Estimates for ideal, clean interfaces

Within estimated r2SCAN+rVV10, a CrO$_{2}$ (100) [P4$_{2}$/mnm]/Cu$_{2}$CdSiTe$_{4}$ (001) [I$\bar{4}$2m] stack (remark: this method failed a lab check: work of separation) is found to have a work of separation of 0.89 J/m².
Within estimated r2SCAN+rVV10, a MgB$_{2}$ (0001) [P6/mmm]/Ni$_{3}$C (10$\bar{1}$4) [R$\bar{3}$c] stack is found to have a work of separation of 4.62 J/m².
Within estimated r2SCAN+rVV10, a TiB$_{2}$ (10$\bar{1}$2) [P6/mmm]/Co$_{2}$MnSn (100) [Fm$\bar{3}$m] stack is found to have a work of separation of 5 J/m².
a Sc$_{3}$InN (110) [Pm$\bar{3}$m]/GaP (110) [F$\bar{4}$3m] stack was studied in estimated r2SCAN+rVV10 (remark: this method failed a lab check: work of separation), where its work of separation equals 1.88 J/m².